Estimates, from a fitted model

Columns: ML-estimated refractive index; ML-estimated enthalpy of formation [eV/atom]; ML-estimated Debye temperature [kelvin]; ML-estimated band-gap energy [electron volts]
cubic Sr2Rb2S3O12 (P2_13) 1.5, -2.3, 310, 7.3
YP3N3Cl9 1.7, -1.1, 190, 4.8
MgAs2CaO7 1.7, -2.3, 470, 5.4
Zr0.55Y0.45O1.893 2.0, -3.8, 580, 4.8
NiBrF 1.9, -1.4, 240, 3.5
Na9FeMo6O24 1.8, -2.1, 360, 2.5
AgClO7H6 1.5, -0.54, 250, 4.8
Rb4W2Br10O 1.4, -1.4, 130, 1.2
YbAl4O8 1.8, -3.5, 650, 4.1
monoclinic Ca1.4Eu0.6SiO4 (P2_1/c) 1.8, -3.4, 480, 3.2
NiBr2Cl4 2.2, -0.47, 150, 1.6
AlAs3O9 1.7, -1.8, 420, 5.0